compound & symmetry & system & functional & remark & result \\
\hline
Sc4SbP3 & P6_3/mmc, no. 194 & - & ML-r²SCAN & without LO-TO splitting & highest zone-center phonon frequency 368 cm-1 \\
Ga0.75In0.25Sb/Al0.75In0.25As heterostructure, coherently strained to (001)-oriented InP & - & - & ML-HSE06 with spin–orbit coupling & this method failed a lab check & electron barrier from the first layer into the second 0.08 eV \\
Sr8Pd3In4N5 & Immm, no. 71 & - & ML-HSE & - & estimated band gap 0.00 eV \\
AgSbSe2 & Pnma & neutral Sb vacancy, Sb-rich & ML-r2SCAN+rVV10 & - & formation energy 1.95 eV \\
melt-quenched amorphous Ge–Si–Te–Se (27 at.% Ge, 28 at.% Si, 35 at.% Te and 10 at.% Se) & - & - & ML-r2SCAN with HSE06's shift & a learned potential made the glass; this method failed a lab check & estimated Tauc gap 0.81 eV \\
Ba2Pt4SbAs2 & P2_1/c, no. 14 & - & ML-r²SCAN & - & shear modulus 24.6 GPa \\
Tc-doped Au at 400 K & - & - & ML-r²SCAN & - & free energy of segregation to grain boundaries -0.12 eV \\
Hf23TiPd12Rh36 & Pm, no. 6 & - & ML-r²SCAN & - & estimated band gap 0.00 eV \\
RhGaGe & P2_1/m, no. 11 & - & ML-r²SCAN & - & plasma frequency 4.93 eV \\
La2Sc3Ga5O15 & Cmc2_1, no. 36 & - & ML-r2SCAN+rVV10, without spin-orbit coupling, over all directions & - & mean electron effective mass 0.49 m_e \\
Ge0.375Si0.625/Ga0.0625Al0.9375As heterostructure, coherently strained to (001)-oriented Si & - & - & ML-HSE06 with spin–orbit coupling & this method failed a lab check & electron barrier from the first layer into the second 0.04 eV \\
CaPr2Te4Se3 & P2_1/m, no. 11 & - & ML-r2SCAN+rVV10 & without LO-TO splitting & highest zone-center phonon frequency 216 cm-1 \\
ScTaO4 & Cmmm, no. 65 & (100) facet & ML-r²SCAN & - & ionization energy 7.51 eV \\
Sc2MoN4 & Pnma, no. 62 & - & ML-r²SCAN & - & estimated band gap 1.88 eV \\
Ag2CdSnTe4 & I-42m, no. 121 & (001) facet & ML-r²SCAN & - & ionization energy 5.13 eV \\
Si5Sn2Ge5Te24 & C2, no. 5 & - & ML-r²SCAN & - & formation energy -0.09 eV/atom \\